Learned estimates of DFT results.

According to ML-r²SCAN, CsLiReH9 (#62) has a highest infrared-active longitudinal optical mode frequency of 2145 cm^-1. At the ML-r2SCAN+rVV10 and r2SCAN level, RaSe2F10 (#15) shows a highest infrared-active longitudinal optical mode frequency of 659 cm^-1. According to ML-r2SCAN and r2SCAN+rVV10, CsHf3Te2AuSe7 (#1) has a highest infrared-active longitudinal optical mode frequency of 248 cm^-1. According to ML-r²SCAN, RaCa(CO3)2 (#11) has a highest infrared-active longitudinal optical mode frequency of 1620 cm^-1. At the ML-r2SCAN and r2SCAN+rVV10 level, BiGeSe3 (#162) shows a highest infrared-active longitudinal optical mode frequency of 291 cm^-1. According to ML-r²SCAN, Na3La3Ni2Bi4 (#2) has a highest infrared-active longitudinal optical mode frequency of 195 cm^-1. According to ML-r2SCAN and r2SCAN+rVV10, RbAg2ICl2 (P21/m) has a highest infrared-active longitudinal optical mode frequency of 225 cm^-1. According to ML-r2SCAN and HSE06, LiCa5Zr2VO12 (P-1) has a highest infrared-active longitudinal optical mode frequency of 775 cm^-1.